# Machine-learning estimates for real and hypothetical materials (not first-principles results)

crystal; space group; case; functional; result
ScPtZn3; Pm-3m; (111) surface; an ML model of the study of adsorption in HSE06+D4 (starting from r2SCAN's structures); adsorption energy of O by HSE06+D4 -1.87 eV
TiZn(001) surface; #123; -; ML-BEEF-vdW, on RPBE's structures; adsorption energy of HCOO by BEEF-vdW -3.20 eV
Zr₄Cu₃As₈(001) surface; #115; -; ML-r²SCAN; adsorption energy of O by r2SCAN -0.31 eV
MgAg₆Ge(103) surface; #123; -; ML-r²SCAN; adsorption energy of O by r2SCAN 0.16 eV
Ni₃Ir₇(112) surface; #12; -; ML-RPBE; adsorption energy of O by RPBE 0.53 eV
Sr₂Pd₂Pt(110) surface; #15; -; an ML model of the study of adsorption in HSE06 (starting from r2SCAN's structures); adsorption energy of H by HSE06 -0.65 eV
LaC₉(001) surface; #38; -; ML-r²SCAN; adsorption energy of F by r2SCAN -1.74 eV
FeAg₂Ir(111) surface; #123; -; an ML model of the study of adsorption in HSE06+D4 (starting from r2SCAN's structures); adsorption energy of H by HSE06+D4 -0.78 eV
Hf₈MnV₇Te₂As₁₄(100) surface; #123; -; ML-r²SCAN; adsorption energy of OH by r2SCAN -1.78 eV
EuH₂SiO₄(110) surface; #122; -; an ML model of the study of adsorption in HSE06 (starting from r2SCAN+rVV10's structures); adsorption energy of S by HSE06 -0.23 eV
Rh₂Pd₅Au₆Hg₂Mn₁₂(010) surface; #65; -; ML-RPBE; adsorption energy of OOH by RPBE 4.35 eV
GaUBr₆(101̄) surface; #12; -; an ML model of the study of adsorption in HSE06 (starting from r2SCAN+rVV10's structures); adsorption energy of CO by HSE06 -0.08 eV
Zn₂MoPd₉(001) surface; #123; -; an ML model of the study of adsorption in HSE06 (starting from r2SCAN's structures); adsorption energy of CH3 by HSE06 0.81 eV
ZrCoZn4; R3m; (10-11) surface; an ML model of the study of adsorption in HSE06+D4 (starting from r2SCAN's structures); adsorption energy of S by HSE06+D4 -2.16 eV
BaLaGe2; Cmcm; (221) surface; ML-r²SCAN; adsorption energy of N by r2SCAN -1.12 eV
NiPt₄Cu₃(104) surface; #123; -; ML-RPBE; adsorption energy of H by RPBE -0.40 eV